Predictions of a model fitted to DFT

Ni2CuSi [P4/mmm] by ML-r2SCAN → plasma energy ħω_p 5.8 eV
potassium bismuth molybdenum oxide (KBiMo2O8) [P-3m1], oxygen interstitial, under the most favorable growth conditions for the defect by ML-r2SCAN with HSE06 band edges (remark: further charges may be stable) → defect formation energy E^f for a mid-gap Fermi level 1.8 eV
Mn2O3Se2Y2 [I4/mmm], oxygen interstitial, under the most favorable growth conditions for the defect by ML-r2SCAN with HSE06 band edges (remark: further charges may be stable) → defect formation energy E^f for a mid-gap Fermi level 0.6 eV
BaBi2O6 [P-31m], Sc on Ba's site by an ML model of the study of a defect (r2SCAN, against HSE06's band edges, with one trapped carrier's self-interaction removed) (remark: further charges may be stable) → ΔH_f of the defect at E_F = E_VBM + E_g/2 in its most favorable growth limit 1.5 eV
AuSn3Se4 [I4/mmm] by ML-r2SCAN+rVV10 → G 23 GPa
Th-Be compound ThBe13 [Fm-3c] by ML-r2SCAN → formation enthalpy -0.2 eV atom⁻¹
BL Fe3Si2O5(OH)4 (SG #185) by ML-r2SCAN+rVV10 (remark: this method failed a lab check) → reversible work of separation per unit interface area 0.42 J m-2
amorphous SiO2/HfO2 gate stack with 75% V–25% Sc oxide dipole layer by ML-r2SCAN (remark: a learned potential made the glass; this method failed a lab check; the HfO2 is largely crystalline) → change in threshold voltage -0.18 V
bilayer TcCl3 by ML-r2SCAN+rVV10 (remark: this method failed a lab check) → reversible work of separation per unit interface area 0.23 J m-2
La-Zn compound La2Zn [I4/mmm], (105) surface by ML-r2SCAN → electron work function 2.9 eV
Rb2Se (111)/SrAl4O7 (100) interface by ML-r2SCAN+rVV10 with HSE06 band edges → valence band lineup (Rb2Se measured from SrAl4O7) 2.4 eV
Ba10Zr4ThS20 [I4/m] by ML-HSE06 → predicted band gap E_g 2.1 eV